Estimates for ideal, clean interfaces

With ML-predicted r2SCAN+rVV10, we obtain for Pm-3m PdCu3(110) on Immm Rb2PtS2(013) (remark: this method failed a lab check: work of separation) a W_sep of 1.38 J/m^2.
With ML-predicted r2SCAN+rVV10, we obtain for the Pnma LaScO3(111)/Pnnm CaCl2(110) interface a W_sep of 0.86 J/m^2.